According to ML-DD-RSH-CAM, W on Nb's site in NbSbO4 (Pna21) (remark: further charges may be stable) has a transition level ε(+/0) measured from the VBM of 3.07 eV.